Machine-learning estimates, not calculations

| Compound | Case | Method | Binding energy in the neutral charge state [eV] |
|---|---|---|---|
| α-Al2O3 | Se substituting for O next to a missing Al atom | ML-predicted HSE06 | 5.23 |